Estimates, from a fitted model

# ML-estimated refractive index; ML-estimated atomic volume [Å³]; ML-estimated band gap [eV]
KCoCl3: 1.68 24.3 3.54
Mn0.82In2.18O4: 2.06 12.90 2.33
MgZrO3: 2.01 11.21 5.97
Sr3AlZn6P7: 3.14 20.7 1.54
Sr2Fe1.1Mo0.9O6: 2.16 12.22 0.50
HfRb2Ge3O9: 1.72 15.44 4.96
Cs2Ca(CO3)2: 1.63 16.29 6.29
Sr3In2H12O12: 1.66 10.01 4.69
NH4BaF3: 1.48 10.88 7.78
La4NSe3Cl3: 2.38 25.4 2.95
Na6I2ClO8F: 1.57 16.01 4.49
PbTl2ZnO6: 2.47 13.29 1.72
LaDy0.1Er0.9O3: 2.04 15.17 5.53
SbCSe3BrNF6 [P-1, #2]: 1.89 19.80 2.56
Cs2CrS4: 2.12 32.3 1.72
Nd0.01Si0.99O2: 1.53 13.10 8.66
Ag0.9Tl0.1AlTe2 [I-42d, #122]: 2.75 29.9 2.10
Ca2CuH6O6: 1.72 8.93 3.30
SnPbWO6: 2.25 14.08 3.38
Ca3SN4: 2.19 15.66 2.52
LiOH0.75Ag0.25: 1.61 9.82 4.02
Sr6Gd2Zr2Ge3O19: 1.93 14.06 5.07
Zn0.89Be0.11Se: 2.46 22.0 2.89